Machine-learning estimates for real and hypothetical materials (not first-principles results).

We ran an ML model of a dielectric-dependent hybrid + SOC on β-AlIn0.5Ga0.5O3/β-Al1.5In0.5O3 on β-Al0.5Ga1.5O3(−201) (remark: this method failed a lab check) and found that its hole barrier from the first layer into the second is 0.29 eV.
When the β-Al₀.₇₅Ga₁.₂₅O₃/β-Al₀.₇₅In₀.₅Ga₀.₇₅O₃ heterojunction, (001) orientation, at the in-plane lattice constant of β-Al₀.₅Ga₁.₅O₃ is calculated with an ML model of a dielectric-dependent hybrid + SOC (remark: this method failed a lab check), the hole barrier from the first layer into the second is -0.25 eV.
When the AgNbO₃/Sr₀.₅Pb₀.₅Sn₀.₇₅Ge₀.₂₅O₃ heterojunction, (001) orientation, at the in-plane lattice constant of GdAlO₃ is calculated with an ML model of a dielectric-dependent hybrid + SOC (remark: this method failed a lab check), the hole barrier from the first layer into the second is 0.22 eV.
We ran an ML model of a dielectric-dependent hybrid + SOC on Ca0.5Pb0.5HfO3/KNbO3 on KNbO3(001) (remark: this method failed a lab check) and found that its hole barrier from the first layer into the second is 0.94 eV.
When the KNbO₃/AgTaO₃ heterojunction, (001) orientation, at the in-plane lattice constant of KTaO₃ is calculated with an ML model of a dielectric-dependent hybrid + SOC (remark: this method failed a lab check), the hole barrier from the first layer into the second is -0.43 eV.
We ran an ML model of a dielectric-dependent hybrid + SOC on β-In0.25Ga1.75O3/β-AlGaO3 on β-Al1.25In0.5Ga0.25O3(001) (remark: this method failed a lab check) and found that its hole barrier from the first layer into the second is 0.08 eV.
We ran an ML model of a dielectric-dependent hybrid + SOC on β-In0.5Ga1.5O3/β-Al0.75In0.5Ga0.75O3 on β-Ga2O3(001) (remark: this method failed a lab check) and found that its hole barrier from the first layer into the second is 0.03 eV.
We ran an ML model of a dielectric-dependent hybrid + SOC on the BiScO₃/Ba₀.₅Pb₀.₅SnO₃ heterojunction, (001) orientation, at the in-plane lattice constant of PbSn₀.₅Ti₀.₅O₃ (remark: this method failed a lab check) and found that its hole barrier from the first layer into the second is 0.80 eV.
We ran an ML model of a dielectric-dependent hybrid + SOC on the β-Al₁.₂₅Ga₀.₇₅O₃/β-Al₀.₂₅In₀.₂₅Ga₁.₅O₃ heterojunction, (001) orientation, at the in-plane lattice constant of β-In₀.₅Ga₁.₅O₃ (remark: this method failed a lab check) and found that its hole barrier from the first layer into the second is -0.15 eV.
We ran an ML model of a dielectric-dependent hybrid + SOC on the BaHf₀.₇₅Ti₀.₂₅O₃/SrZrO₃ heterojunction, (001) orientation, at the in-plane lattice constant of LaInO₃ (remark: this method failed a lab check) and found that its hole barrier from the first layer into the second is 0.32 eV.
We ran an ML model of a dielectric-dependent hybrid + SOC on the LaAl₀.₅Sc₀.₅O₃/NaSbO₃ heterojunction, (001) orientation, at the in-plane lattice constant of KTaO₃ (remark: this method failed a lab check) and found that its hole barrier from the first layer into the second is 0.49 eV.
We ran an ML model of a dielectric-dependent hybrid + SOC on the BaSnO₃/Ba₀.₅Pb₀.₅HfO₃ heterojunction, (001) orientation, at the in-plane lattice constant of BiScO₃ (remark: this method failed a lab check) and found that its hole barrier from the first layer into the second is -1.15 eV.